K2NaAl3Si3F18 (P312) was studied in ML-DFT (r2SCAN), where its mean electron effective mass equals 1.17 m_e.
A neutral Ni vacancy in Ca2La3Mn3Ni9P11 (Cmm2) (Ni-rich) was studied in ML-DFT (r2SCAN), where its formation energy equals 0.54 eV.
Within ML-HSE06 + spin-orbit coupling, the junction between Ga₀.₈₁₂₅Al₀.₁₈₇₅As and MgTe₀.₂₅S₀.₇₅ (substrate: GaAs(110)) (remark: this method failed a lab check) is found to have a hole barrier from the first layer into the second of 1.19 eV.
rhombohedral Li₇Fe₁₄Co₃Ge₇B₂ (R3) was studied in ML-DFT (r2SCAN), where its formation energy equals -0.07 eV/atom.
Within ML-r²SCAN+rVV10 with HSE06 band edges, ZrO2-terminated BaZrO₃ (001) covered by Tl (0001) is found to have an electron barrier of 1.48 eV.
Within ML-r²SCAN+U, Cs4PbNi3F12 (R-3m) (remark: without LO-TO splitting) is found to have a highest zone-center phonon frequency of 479 cm-1.
Within ML-hybrid DFT (HSE06), non-crystalline Si₂₆Sb₂₉Te₄₅ (remark: a learned potential made the glass) is found to have a predicted gap without tail states of 1.41 eV.
a Ni₂Si/InAlAs₂ (110) Schottky contact was studied in ML-DFT (r2SCAN), where its interface energy equals 1.39 J/m².
Within ML-DFT (r2SCAN), triclinic NaYBPN₄ (P1̄) is found to have a bulk modulus of 133 GPa.
trigonal RbTlCdCl₆ (P312) was studied in ML-r²SCAN+rVV10, where its hole mass equals 9.9 m_e.
BaPbBiMg3In2O12 (R3) was studied in ML-DFT (r2SCAN), where its formation energy equals -1.91 eV/atom.
Within ML-r²SCAN with HSE06 band edges, a TiSb/H-terminated diamond (111) Schottky contact (remark: this method failed a lab check) is found to have an electron barrier of 4.83 eV.